| Formula | Symmetry | Case | Functional | Remark | Transition level above valence band (+1/0) [eV] |
|---|---|---|---|---|---|
| Mg16SeS15 | Cmcm | interstitial S | ML-r²SCAN+rVV10 with HSE06 band edges | further charges may be stable | 0.61 |
| cubic ZnGa₂O₄ (zinc gallate) | Fd3̄m, cubic | O monovacancy (V_{O}) | ML-DD-RSH-CAM | further charges may be stable | 4.20 |
| NaHf2(AsO4)3 | R-3c | Te on As's site | ML-HSE06 | further charges may be stable | 3.94 |
| trigonal CoRe₂O₈ | P3̄m1, trigonal | interstitial H (Hᵢ) | ML-DD-RSH-CAM | further charges may be stable | 3.89 |
| orthorhombic Mg₂SnGeAs₄ | Pca2₁, orthorhombic | interstitial H (Hᵢ) | ML-r²SCAN with HSE06 band edges | further charges may be stable | 1.11 |
| cubic ZnSeO₄ (zinc selenate) | F4̄3m, cubic | interstitial H (Hᵢ) | ML-HSE06 | further charges may be stable | 3.25 |
| tetragonal LuNbO₄ (lutetium niobate) | I4₁/a, tetragonal | interstitial H (Hᵢ) | ML-DD-RSH-CAM | further charges may be stable | 4.64 |
| orthorhombic HgZnS₂ | Pmn2₁, orthorhombic | substitutional Cu on the Zn site (Cu_{Zn}) | ML-r²SCAN with HSE06 band edges | further charges may be stable | 0.20 |
| rhombohedral CdInPS | R3m, rhombohedral | substitutional Tb on the Cd site (Tb_{Cd}) | ML-r²SCAN+rVV10 with HSE06 band edges | further charges may be stable; 4f levels left out | 1.56 |
| rhombohedral Sc₃GaO₆ | R3̄, rhombohedral | Ga monovacancy (V_{Ga}) | ML-HSE06 | further charges may be stable | 1.32 |
| tetragonal PbO (lead(II) oxide) | P4/nmm, tetragonal | substitutional F on the O site (F_{O}) | ML-DD-RSH-CAM | further charges may be stable | 2.40 |
| chalcopyrite-type BeSiP₂ | - | Si antisite on the Be site (Si_{Be}) | ML-HSE06 | further charges may be stable | 1.77 |
| tetragonal Ba₂ZnN₂ | I4/mmm, tetragonal | interstitial H (Hᵢ) | ML-HSE06 | further charges may be stable | 1.28 |
| orthorhombic YTaO₄ (yttrium tantalate) | Pnc2, orthorhombic | substitutional vanadium on the Y site | ML-r²SCAN with HSE06 band edges | further charges may be stable | 2.69 |
| tetragonal Zn₂GeSe₄ | I4̄, tetragonal | Ge monovacancy (V_{Ge}) | ML-HSE06 | further charges may be stable | 0.91 |
| trigonal BaGeTeO₆ | P312, trigonal | substitutional Fe on the Te site (Fe_{Te}) | ML-r²SCAN with HSE06 band edges | further charges may be stable | 1.17 |
| stannite Cu₂HgSnS₄ | - | substitutional Gd on the Hg site (Gd_{Hg}) | ML-r²SCAN with HSE06 band edges | further charges may be stable; 4f levels left out | 0.68 |
| Ag2O | Pn-3m | Cd on Ag's site | ML-r²SCAN with HSE06 band edges | further charges may be stable | 0.96 |
| monoclinic KMnF₄ (potassium tetrafluoromanganate(III)) | P2₁/c, monoclinic | F monovacancy (V_{F}) | ML-r²SCAN with HSE06 band edges | further charges may be stable | 2.22 |
| monoclinic LaY₇O₁₂ | C2/c, monoclinic | substitutional Sc on the Y site (Sc_{Y}) | ML-DD-RSH-CAM | further charges may be stable | 1.41 |
| tetragonal BaAgTeF | P4/nmm, tetragonal | substitutional Ca on the Ag site (Ca_{Ag}) | ML-HSE06 | further charges may be stable | 2.25 |
| orthorhombic Mg₂ZnSe₂S | Cmc2₁, orthorhombic | substitutional N on the Se site (N_{Se}) | ML-DD-RSH-CAM | further charges may be stable | 0.64 |
| SrHgSe2 | P3m1 | Hg on Se's site | ML-r²SCAN+rVV10 with HSE06 band edges | further charges may be stable | 1.00 |
| orthorhombic Li₃BS₃ (lithium orthothioborate) | Pnma, orthorhombic | substitutional F on the S site (F_{S}) | ML-HSE06 | further charges may be stable | 2.88 |